Machine-learning estimates, not calculations

According to ML-r2SCAN+rVV10, Fm-3m Co2MnSn(111) on Fm-3m LaMg3(111) has a work of separation of 3.25 J/m². At the ML-r2SCAN+rVV10 level, P4/nmm ThOS(001) on Fm-3m NaCl(100) shows a work of separation of 0.61 J/m². At the ML-r2SCAN+rVV10 level, V3B4(001) (Immm) on TbAs(100) (Fm-3m) shows a work of separation of 2.99 J/m². According to ML-r2SCAN+rVV10, SrNbO3(101) (Pnma) on Mg3NF3(100) (Pm-3m) (remark: this method failed a lab check: work of separation) has a work of separation of 2.89 J/m². At the ML-r2SCAN+rVV10 level, TiAl(101) on MoO2(010) (tugarinovite structure) (remark: this method has passed no lab check, and failed one on pairs that react) shows a work of separation of 3.61 J/m². According to ML-r2SCAN+rVV10, P4/nmm TaMoN(001) on I4/mmm Ca4P2O(001) (remark: this method failed a lab check: work of separation) has a work of separation of 1.05 J/m². According to ML-r2SCAN+rVV10, P-3m1 Sc2C(0001) on R-3c CaCO3(10-11) (remark: this method failed a lab check: work of separation) has a work of separation of 1.06 J/m². According to ML-r2SCAN+rVV10, I4/mmm SnF4(001) on P-3m1 SrZn2P2(10-11) has a work of separation of 0.68 J/m².